These calculated values have been blurred a little, so none is exact.

Our approximate r²SCAN estimate of the energy of segregation to the interface from within GaAs for beryllium substituted for gallium or indium at the interface between In0.25Ga0.75As and the GaAs(001) substrate (0.78×10¹⁴ per cm²) is about -0.09 eV.
The table lists the approximate r²SCAN ΔE (substituting for Si in Si atomic layer 2, relative to the main interface site) for the Ge/Si(111) heterojunction with Cl incorporated interstitially at the interface (1.95×10¹⁴ per cm²) (remark: another sort of site lies lower) as -0.50 eV.
Note that the approximate r²SCAN+rVV10 with HSE06 band edges valence band offset ΔEv (positive if lower in As2Se3) for the Cu2O(110)/As2Se3(010) interface is about 1.02 eV.
The approximate HSE06 with spin–orbit coupling result for the valence band offset ΔEv (positive if lower in In0.6875Al0.1875Ga0.125P) of the Al0.375In0.625P/In0.6875Al0.1875Ga0.125P heterojunction grown on In0.625Al0.375P(001) is -0.04 eV.
The approximate HSE06 prediction for the association energy (> 0 is attractive) for Fermi energy at the valence band edge of the P_Si–F_i pair in quartz (silica) (P3221) (remark: F_i(+1) can rearrange into a lower defect; F_i can rearrange into a lower defect) is -1.2 eV.
Note that the approximate HSE06 shift in band alignment of Al0.25Ga0.75As with respect to GaAs for Bi in place of As at the interface of Al0.25Ga0.75As on GaAs(001) (1.56×10¹⁴ per cm²) is 0.00 eV.
For a system consisting of the O-doped Mo Σ17(410) grain boundary (spacious substitutional site), the approximate r²SCAN segregation energy normalised per defect is -0.2 eV.
Based on approximate r²SCAN+rVV10 with HSE06 band edges, the electron barrier height for the ZrC(100)/ScPtSb(110) interface (remark: this method failed a lab check: a barrier's change between two metals on one substrate) is estimated at 0.7 eV.
Result for tellurium substituted for arsenic or phosphorus at the interface between In0.5Ga0.5P and the GaAs(001) substrate (1.56×10¹⁴ per cm²), approximate HSE06 level, energy of segregation to the interface from within In0.5Ga0.5P: about 0.03 eV.
We report the approximate HSE06 with spin–orbit coupling valence band offset ΔEv (positive if lower in Ge) for Si0.375Ge0.59375Sn0.03125/Ge on Ge(001) as about -0.23 eV.
[approximate r²SCAN] The ΔE_seg (bulk Si → interface) for interstitial fluorine at the interface of silicon grown on (001)-oriented Si0.75Ge0.25 (1.66×10¹⁴ per cm²) (remark: the alloy is an ordered stand-in) is about 0.04 eV.
With approximate HSE06, the ΔE_seg (bulk Si → interface) for S in place of Ge or Si at the interface of Si0.5Ge0.5 on Si(111) (1.95×10¹⁴ per cm²) (remark: the alloy is an ordered stand-in) is about -0.05 eV.
For Al on Sc's site next to F on O's site in cubic Sc2O3 (Ia-3), the association energy (> 0 is attractive) for neutral pair from neutral constituents at the approximate HSE06 level of theory is about -0.06 eV.
The short answer is that the approximate r²SCAN+rVV10 with HSE06 band edges conduction band offset ΔEc (positive if lower in BiTeI) for a bilayer with MoSi2N4 on top of BiTeI is 1.4 eV.
Approximate r²SCAN (VASP, relaxed, spin orbit: False) energy of segregation from the bulk for the In dopant occupying Si site 1 in plane 1 of an amorphous Hf0.50Si0.50 contact to Si (1 Hf and 4 Si nearest neighbors, sample 4): -1.4 eV.
